{"compound": "magnesium palladium oxide (Mg2PdO4)", "space_group": "P4_122", "system": "gold substitutional on magnesium", "method": "an ML model of the study of a defect (r²SCAN+rVV10, against HSE06's band edges, with one trapped carrier's self-interaction removed)", "remark": "further charges may be stable", "defect formation energy (DFE) with EF at the center of the band gap, under defect-favoring growth conditions [eV]": 2.00}
{"compound": "amorphous Si0.49Ca0.35B0.16O1.57", "method": "ML-r²SCAN with HSE06's shift", "remark": "a learned potential made the glass; this method failed a lab check", "estimated Eg (Tauc) [eV]": 6.62}
{"compound": "lanthanum yttrium scandium oxide (La8YSc3O18)", "space_group": "P2/m", "method": "ML-r²SCAN", "G [GPa]": 60}
{"compound": "barium zirconium tin oxide (Ba3ZrSnO6)", "space_group": "R-3c", "method": "ML-r²SCAN", "static dielectric constant ε0": 32.0}
{"compound": "HfAl3", "space_group": "Pm-3m", "method": "ML-r²SCAN", "electrical resistivity at 300 K [μΩ cm]": 8.0}
{"compound": "MgCd2Se3", "space_group": "Imm2", "method": "ML-r²SCAN+rVV10", "average lattice thermal conductivity κL at 300 K without isotope scattering (Boltzmann transport equation, r2SCAN) [W/(m·K)]": 5.3}
{"compound": "orthorhombic SrIn2O4(001) grown on monoclinic Cu2GeS3(010)", "method": "ML-r²SCAN+rVV10 with HSE06 band edges", "hole barrier from SrIn2O4 into Cu2GeS3 [eV]": -2.38}
{"compound": "Ca8PdNi2", "space_group": "C2/m", "method": "ML-r²SCAN", "unscreened plasma frequency [eV]": 2.56}
{"compound": "ZrP2S6", "space_group": "Fdd2", "system": "(001) facet", "method": "ML-RPBE", "Ead of H using RPBE [eV]": 1.04}
{"compound": "GaAs0.0625Sb0.9375–CdSe0.5Te0.5 heterointerface on a (001) CdTe substrate", "method": "ML-HSE06 with spin–orbit coupling", "remark": "this method failed a lab check", "hole barrier from GaAs0.0625Sb0.9375 into CdSe0.5Te0.5 [eV]": 0.99}
{"compound": "Ga", "space_group": "I4/mmm", "system": "isolated Cu solute atom", "method": "ML-r²SCAN", "solution energy relative to the elemental solute [eV]": 0.25}
{"compound": "O-terminated diamond(111) with a Nb overlayer", "method": "ML-r²SCAN with HSE06 band edges", "remark": "this method failed a lab check", "Schottky barrier height for electrons [eV]": 3.69}
{"compound": "Cd2SeS", "space_group": "P1", "system": "300 K", "method": "ML-r²SCAN", "phonon thermal conductivity of the isotopically pure crystal [W/(m·K)]": 5.0}
{"compound": "magnesium zinc arsenide (MgZn2As2)", "space_group": "P4_2/nmc", "system": "v_Zn migration, ion charge: 2, path: the easiest", "method": "ML-r²SCAN on a learned potential's paths", "migration barrier [eV]": 0.82}
{"compound": "InGaP2(001) with a TiRh3 overlayer", "method": "ML-r²SCAN with HSE06 band edges", "remark": "this method failed a lab check", "Schottky barrier height for electrons [eV]": 0.80}
{"compound": "lanthanum ruthenium zinc carbide (LaRu2Zn2C)", "space_group": "C2/m", "method": "ML-r²SCAN", "estimated energy gap [eV]": 0.00}